crystal & space group & method & interband ε2 (5 eV) \\
\hline
Ga2Mn2YC & P4/mmm, No. 123 & ML-r2SCAN meta-GGA & 9.6 \\
Fe4Zn2ScGe2B3 & Immm, No. 71 & ML-r2SCAN meta-GGA & 10.9 \\
Ga4Ir3NiMg2 & P-4m2, No. 115 & ML-r2SCAN meta-GGA & 5.98 \\
AcY6Ga8Co2 & P4/nbm & ML-r2SCAN meta-GGA & 7.75 \\
Sc6CSe5 & C2/m, No. 12 & ML-r2SCAN meta-GGA & 9.0 \\
IrPt6Si5 & Ama2, No. 40 & ML-r2SCAN meta-GGA & 10.2 \\
Rh9Y4Si5 & R-3m, No. 166 & ML-r2SCAN meta-GGA & 7.44 \\
GePdSn2 & Pmmn, No. 59 & ML-r2SCAN meta-GGA & 6.12 \\
GeMgCu3 & Cmcm & ML-r2SCAN meta-GGA & 6.21 \\
Ni4PtSr5 & P4/mmm, No. 123 & ML-r2SCAN meta-GGA & 3.01 \\
Sn2CuSb2 & C2/m, No. 12 & ML-r²SCAN+rVV10 & 5.42 \\
ReMn2Sr3O9 & P-3m1, No. 164 & ML-r²SCAN+U & 2.51 \\
AlAg4Mg5 & P4/mmm, No. 123 & ML-r2SCAN meta-GGA & 1.80 \\
RuCo3Nb2 & P6_3/mmc, No. 194 & ML-r2SCAN meta-GGA & 10.6 \\
Ba6SeO3Br2 & Fmm2, No. 42 & ML-r²SCAN+rVV10 & 2.34 \\
CoCrB & C2/m, No. 12 & ML-r2SCAN meta-GGA & 9.5 \\